Throughout this document, values are a machine-learned model's estimates of what the named functional would produce, not calculations or measurements. Some random noise has been added.

The ML-r²SCAN data give the segregation energy (energy change on moving the dopant from inside the semiconductor to its most stable interface site) for interstitial Ru at the buried interface of lanthanum disilicide (ThSi2 type)-covered germanium(100) (remark: an idealized interface) as -3.3 eV.
At the ML-r²SCAN level, the interface segregation energy for an interface between gadolinium monosilicide and germanium(100) containing an extra Mn atom between lattice sites (remark: an idealized interface) is about -3.74 eV.
Our ML-r²SCAN estimate of the segregation energy (minimum dopant energy over interface sites minus its energy within the semiconductor) for B substituting for Si placed at the La3In-on-silicon(100) interface (remark: an idealized interface) is about -1.1 eV.
The ML-r²SCAN functional places the segregation energy (dopant energy at the best interface site minus that inside the semiconductor) for interstitial Pd at the interface that silicon(100) forms with lanthanum (remark: an idealized interface) at -1.2 eV.
